# A fitted model's guesses for materials that may not exist (not simulated directly)

At the ML-r²SCAN level, La8In5Se in I-4 shows a cohesive energy including spin-orbit coupling of 3.97 eV per atom.
At the ML-r²SCAN level, Ca2FeAl3Si4 in P-43m shows a cohesive energy including spin-orbit coupling of 4.06 eV per atom.
According to ML-r²SCAN, Co3Pt2CuGa3 in P-62m has a cohesive energy including spin-orbit coupling of 4.29 eV per atom.
At the ML-r2SCAN+rVV10 level, In2Sn3Sb2 in Pnnm shows a cohesive energy including spin-orbit coupling of 2.86 eV per atom.
According to ML-r²SCAN, AlRu9In2 in P4/mmm has a cohesive energy including spin-orbit coupling of 5.16 eV per atom.
According to ML-r²SCAN, Ta3V2Cr3Fe2W2 in R-3m has a cohesive energy including spin-orbit coupling of 5.60 eV per atom.
According to ML-r²SCAN, Hf12Zn3CoIr12Pt4 in P1 has a cohesive energy including spin-orbit coupling of 6.54 eV per atom.
At the ML-r²SCAN level, Ba2Cu5GeAu2O13 in P-1 shows a cohesive energy including spin-orbit coupling of 4.24 eV per atom.
At the ML-r²SCAN level, Mg2NiIr in P3m1 shows a cohesive energy including spin-orbit coupling of 3.81 eV per atom.
At the ML-r²SCAN level, V4AuIn in Cmmm shows a cohesive energy including spin-orbit coupling of 4.19 eV per atom.
At the ML-r²SCAN level, Sr3PbSn2O9 in P-3m1 shows a cohesive energy including spin-orbit coupling of 4.86 eV per atom.
According to ML-r²SCAN, monoclinic TcO2 has a cohesive energy including spin-orbit coupling of 5.64 eV per atom.
At the ML-r²SCAN level, Ni2PtAl in P4/mmm shows a cohesive energy including spin-orbit coupling of 5.05 eV per atom.
According to ML-r²SCAN, Na3K2ReO6 in C2/m has a cohesive energy including spin-orbit coupling of 4.30 eV per atom.
According to ML-r²SCAN, PtAg2Zn3 in Cmmm has a cohesive energy including spin-orbit coupling of 2.79 eV per atom.
At the ML-r2SCAN+rVV10 level, N3S4 in R-3 shows a cohesive energy including spin-orbit coupling of 3.44 eV per atom.
At the ML-r2SCAN+rVV10 level, Mo4Hg3S16 in C2/m shows a cohesive energy including spin-orbit coupling of 3.69 eV per atom.
According to ML-r2SCAN+rVV10, RbHgPF6 in Cm has a cohesive energy including spin-orbit coupling of 3.84 eV per atom.
At the ML-r²SCAN level, Te8Si5Sb in I-4 shows a cohesive energy including spin-orbit coupling of 2.98 eV per atom.
At the ML-r²SCAN level, In3CrSn in Imm2 shows a cohesive energy including spin-orbit coupling of 2.57 eV per atom.
At the ML-r²SCAN level, Pt3Sn8Bi in P3m1 shows a cohesive energy including spin-orbit coupling of 3.66 eV per atom.
At the ML-r²SCAN level, SrScAl8SnAu8 in P1 shows a cohesive energy including spin-orbit coupling of 4.07 eV per atom.
At the ML-r²SCAN level, BaAs2Ge2 in I4/mmm shows a cohesive energy including spin-orbit coupling of 3.63 eV per atom.
At the ML-r²SCAN level, MgZnGa7Pt4 in C2/m shows a cohesive energy including spin-orbit coupling of 3.85 eV per atom.